Task: estimate the ML-r2SCAN with HSE06 band edges result for an O interstitial in silica (No. 15) (remark: further charges may be stable).
Answer: acceptor level (0/−) above E_v 3.91 eV

Q: What does ML-r2SCAN with HSE06's shift give for amorphous As32In7Se61 (remark: a learned potential made the glass; this method failed a lab check)?
A: The estimated Tauc-plot optical bandgap is 1.52 eV.